This document contains no calculations or measurements, only machine-learned estimates of what each named method would give. Some random noise has been added.

If you need the binding energy for W at an interstitial site directly beside a single Cr interstitial in In2O3 (remark: all defects neutral), estimated HSE06 gives about 2.1 eV.
With exchange and correlation described by estimated HSE06, the neutral binding energy (referenced to the two isolated neutral defects, positive if pairing is favoured) for a complex of O substituting for Mo and the Al-on-Te substitution at nearest-neighbour separation in monolayer MoTe2 is 3.3 eV.
Question: For a complex of one vacancy and three Al and one Si on adjoining lattice sites in germanium, what is the total binding energy (fully separated minus clustered, neutral charge states throughout) in estimated HSE06? Answer: 1.3 eV.
For reference, the estimated r2SCAN best-site segregation energy for the Pd_i defect at the amorphous Ti0.8B0.2O1.63N0.18/SiGe(001) interface (remark: an idealized interface; a learned potential made the glass) is -0.4 eV.
We report the estimated r2SCAN segregation energy (negative when the best interface site is more stable than a site inside the semiconductor) for the Na interstitial in the interfacial region of amorphous Sc0.8Y0.2O1.5/Si(001) (remark: an idealized interface; a learned potential made the glass) as -3.54 eV.
